Machine-learning estimates for known or invented materials (not first-principles results):

ML-r2SCAN meta-GGA predicts that Fe4Co3B4SbC (#8) has a largest sphere-integrated spin magnetic moment of 2.24 μ_B.
ML-r2SCAN+rVV10 gives Ba2OTe (Pmn21) an ω_LO,max at Γ of 364 cm^-1.
ML-r2SCAN with spin–orbit coupling predicts that C12H15ClFN (P21) has a spin-splitting parameter α of the conduction band of 0.0667 eV Å.
ML-r2SCAN and r2SCAN+rVV10 predicts that HgMoSe2 (R3m) has an ω_LO,max of 323 cm^-1.
ML-r2SCAN+rVV10 gives AlInAg2Te2S2 (Pnn2) a net magnetization of 0.000 μ_B/atom.
ML-r2SCAN meta-GGA predicts that SrAu2Ti5 (#71) has an absorptive part of the interband relative permittivity at 1.5 eV of 27.3.
ML-r2SCAN with HSE06 band edges gives Rh on the Ta site (RhTa) in LaTa3O9 (#12) (at the chemical potential limit most favorable to the defect) (remark: further charges may be stable) a charge-state -1 formation energy (E_F at the VB maximum) of 3.85 eV.
ML-r2SCAN meta-GGA predicts that Ca2OBr2 (#14) has a ρ_calc of 3.51 g/cm^3.